Neural-network predictions for real and hypothetical materials (not calculations):

CaZnSiO₄ [Pnma]; ML-DD-r2SCANH with spin-orbit coupling; lowest direct band-to-band transition energy minus band gap in DD-r2SCANH: 0.02 eV
Ba₂AlGeAs [P2₁/m]; ML-r2SCAN+rVV10; elastic constant C66: 16 GPa